Output of a DFT surrogate for real and hypothetical materials:

BaSe(100)/monoclinic Al<sub>2</sub>O<sub>3</sub>(100) / ML-r²SCAN+rVV10 with HSE06 band edges / valence-band edge of BaSe above that of Al<sub>2</sub>O<sub>3</sub> 2.78 eV